Surrogate-model predictions

Task: estimate the estimated HSE result for the Fe_Hf-W_Hf associate in m-hafnium(IV) oxide.
Answer: association energy (positive = bound) for Fe_Hf⁰ + W_Hf⁺² → (Fe_Hf–W_Hf)⁺² 0.1 eV

Q: What does surrogate HSE give for a chlorine atom occupying a silicon lattice site paired with a vanadium atom occupying a silicon lattice site in 4H-carborundum?
A: The association energy (positive = bound) for Fermi level at the valence band maximum is -0.92 eV.